ML-r2SCAN meta-GGA gives Ba5Zr2Ge3O11 in P-4 (at 300 K) an isotopically pure lattice thermal conductivity of 1.6 W/(m K).